Surrogate-model predictions for known or invented materials

Calculations on the TiSi2(010) (Fddd)/hexagonal BeO(10-10) contact with ML-r2SCAN+rVV10 with HSE06 band edges (remark: this method failed a lab check) yield an electron Schottky barrier of 4.8 eV.
Calculations on the (100) surface of C4H5CdN2O4P (P21/c) (from the bulk band edges) with ML-r2SCAN yield a VBM depth below vacuum of 6.4 eV.
With ML-r2SCAN+rVV10, we obtain for a-Ta2O5-HfO2-ZrO2 (37.9 mol% Ta2O5 and 11 mol% ZrO2, balance HfO2) (remark: a learned potential made the glass) a mass density (ρ) of 8.1 g/cm^3.
With ML-r2SCAN and HSE06, we obtain for Bi8Ga14HfRuO36 (P2) a static relative permittivity of 20.
Calculations on amorphous Sc2O3-doped Ta2O5 (18 mol% Sc2O3) with ML-r2SCAN (remark: a learned potential made the glass) yield a low-frequency dielectric constant of 19.
Calculations on Cs3Rb3ScGe3S11 (P21) with ML-r2SCAN+rVV10 yield a hole effective mass of 7 m₀.
With ML-HSE06 with spin–orbit coupling, we obtain for Si1−xGex (x = 0.71875)/Si1−xGex (x = 0.4375) grown on Ge(001) (remark: this method failed a lab check) a conduction band lineup (second layer measured from the first layer) of -0.3 eV.
Calculations on a-Ti0.89Hf0.11O2 with ML-r2SCAN+rVV10 (remark: a learned potential made the glass) yield a mass density (ρ) of 4.6 g/cm^3.
With an ML model of the study of a defect (r2SCAN, against HSE06's band edges), we obtain for N on O's site in Ba2Si3O8 (P21) (remark: further charges may be stable) an E_f(defect) at EF = (EV + EC)/2 for the most favorable chemical potentials of 1.5 eV.
With ML-r2SCAN, we obtain for ScHfInGa (P4mm) an intraband plasma frequency of 4.3 eV.
Calculations on I4/mcm SrS2(112) on Cmcm BaZnOS(010) with ML-r2SCAN+rVV10 with HSE06 band edges yield a valence band lineup (film measured from the substrate) of 1.5 eV.
With ML-r2SCAN, we obtain for CuSnF6(032) surface (P-1) (from the bulk band edges) a VBM depth below vacuum of 8.3 eV.